1. NiAl(110)/La$_{2}$SiO$_{5}$(100) (X1 oxyorthosilicate structure) interface: ML-r2SCAN+rVV10 with HSE06 band edges E$_{c}$ − E$_{F}$ at the interface 2.4 eV
2. rhombohedral Br$_{2}$FeO$_{3}$RbZn$_{2}$ (R32): ML-HSE06 hybrid DFT optical permittivity ε$_{opt}$ 3.0
3. amorphous Al63Ta37 oxide: ML-r2SCAN meta-GGA (remark: a learned potential made the glass) energy of formation -3.0 eV per atom
4. trigonal MgO$_{6}$PdY$_{2}$ (P31m): ML-r2SCANh static dielectric constant κ 14
5. trigonal BaBeGa$_{6}$Mn$_{8}$Pt$_{8}$ (P-3m1): ML-r2SCAN meta-GGA estimated electronic band gap 0.0 eV
6. cubic HfW$_{2}$(100) contact to tetragonal MgSiAs$_{2}$(101): ML-r2SCAN+rVV10 with HSE06 band edges (remark: this method failed a lab check) E$_{c}$ − E$_{F}$ at the interface 0.7 eV
7. rhombohedral BaTiF$_{6}$(11-20)/rhombohedral ZnPtF$_{6}$(01-12) heterointerface: ML-r2SCAN+rVV10 with HSE06 band edges valence band lineup (BaTiF$_{6}$ measured from ZnPtF$_{6}$) -1.5 eV
8. SrCaPdO3 (Imm2): ML-r2SCAN meta-GGA CBM effective mass 0.5 m_0